Estimates for ideal, clean interfaces

We ran ML-estimated r2SCAN+rVV10 on cubic ZrOS (110) on top of perovskite YScO3 (001) and found that its work of separation is 2 J m⁻².
When hexagonal SrPd5 (0001) on top of α-Th (100) is calculated with ML-estimated r2SCAN+rVV10, the work of separation is 4.4 J m⁻².
We ran ML-estimated r2SCAN+rVV10 on monoclinic TaAs2 (20-1) on top of hexagonal VB2 (10-11) and found that its work of separation is 2.2 J m⁻².
When tetragonal CdSnP2 (110) on top of tetragonal ZnSnAs2 (110) is calculated with ML-estimated r2SCAN+rVV10, the work of separation is 1.6 J m⁻².
When hexagonal InN (10-10) on top of trigonal MgO2H2 (0001) is calculated with ML-estimated r2SCAN+rVV10, the work of separation is 0.8 J m⁻².
We ran ML-estimated r2SCAN+rVV10 on trigonal Pd3P2S8 (0001) on top of cubic C (111) and found that its work of separation is 0.9 J m⁻².
We ran ML-estimated r2SCAN+rVV10 on cubic NbRuSb (110) on top of β-SiB3 (010) and found that its work of separation is 2.6 J m⁻².
We ran ML-estimated r2SCAN+rVV10 on cubic TmAu (111) on top of rhombohedral Al4C3 (0001) (remark: this method failed a lab check: work of separation) and found that its work of separation is 1.6 J m⁻².
We ran ML-estimated r2SCAN+rVV10 on orthorhombic Cu2GeTe3 (010) on top of tetragonal Mo5Ge3 (110) and found that its work of separation is 2.1 J m⁻².
When Pm-3m NbIr3(111) on Fm-3m K2Pt(111) is calculated with ML-estimated r2SCAN+rVV10 (remark: this method failed a lab check: work of separation), the work of separation is 1.8 J m⁻².
When B2 HoRh (110) on top of L12 VRh3 (110) is calculated with ML-estimated r2SCAN+rVV10, the work of separation is 4 J m⁻².
We ran ML-estimated r2SCAN+rVV10 on monoclinic Ni3Sn4 (001) on top of rhombohedral Pd20Te7 (01-12) and found that its work of separation is 2.3 J m⁻².
When P63/mmc Ta3AlC2(0001) on Pm-3m BaMoO3(110) is calculated with ML-estimated r2SCAN+rVV10, the work of separation is 2.7 J m⁻².
We ran ML-estimated r2SCAN+rVV10 on AgMg(110) on Si-ended CoSi(111) (FeSi structure) (remark: this method has passed no lab check, and failed one on pairs that react) and found that its work of separation is 2.5 J m⁻².
We ran ML-estimated r2SCAN+rVV10 on hexagonal WN (0001) on top of rhombohedral B (11-20) (remark: this method failed a lab check: work of separation) and found that its work of separation is 4.4 J m⁻².
When cubic LaRh2 (110) on top of cubic Laves phase ZrW2 (110) is calculated with ML-estimated r2SCAN+rVV10, the work of separation is 5 J m⁻².
We ran ML-estimated r2SCAN+rVV10 on orthorhombic ScGe (001) on top of cubic BaNbO3 (100) and found that its work of separation is 1.6 J m⁻².
We ran ML-estimated r2SCAN+rVV10 on MAX-phase Ti2AlN (0001) on top of orthorhombic KCuO2 (010) (remark: this method failed a lab check: work of separation) and found that its work of separation is 0.5 J m⁻².
When L12 Ni3Si (110) on top of pyrochlore Bi2Ru2O7 (100) is calculated with ML-estimated r2SCAN+rVV10, the work of separation is 2.5 J m⁻².
When P6/mmm TaB2(10-11) on I4/mcm Hf2Si(101) is calculated with ML-estimated r2SCAN+rVV10, the work of separation is 3.1 J m⁻².
When tetragonal Ba2HfS4 (001) on top of SiC (100) (F-43m) is calculated with ML-estimated r2SCAN+rVV10, the work of separation is 1.6 J m⁻².
We ran ML-estimated r2SCAN+rVV10 on hexagonal Hf5Ge3 (0001) on top of trigonal TiTe2 (0001) and found that its work of separation is 1.8 J m⁻².
When tetragonal AgGaSe2 (101) on top of rhombohedral Sr2NBr (0001) is calculated with ML-estimated r2SCAN+rVV10, the work of separation is 0.4 J m⁻².
When fcc Pt (100) on top of cubic ZrB12 (111) is calculated with ML-estimated r2SCAN+rVV10, the work of separation is 5.1 J m⁻².